formula & symmetry & case & theory & remark & result \\
\hline
HfSnO$_4$ (110) & I4$_1$/amd & from the bulk band edges & ML-HSE06 & - & E$_{vac}$ − E$_{VBM}$ 8.81 eV \\
NiSi$_2$(111)/monolayer SnSe$_2$ contact & - & - & ML-r²SCAN+rVV10 with HSE06 band edges & this method failed a lab check & n-type Schottky barrier 0.02 eV \\
MnGaOF$_3$ & Pnma & - & ML-r²SCAN+U & - & m$_e$* 0.47 mₑ \\
Ba2LuZrHO5 & Pmc21 & neutral O vacancy, O-rich & ML-r2SCAN & - & formation energy 6.41 eV \\